Estimates, from a fitted model

Columns: ML-estimated formation enthalpy [eV atom⁻¹]; ML-estimated volume modulus [GPa]
FPb₂ (P6₃/mmc, no. 194) = -1.0 44
NdOF0.94Br0.06 = -4.1 120
Ga2V = -0.21 110
Pr₂Pt = -0.8 63
Sr2Cd = -0.20 19
Ge₃O (R3̄c, no. 167) = -0.54 61
TeAg4S5 = -0.11 48
CsAs13 = -0.08 23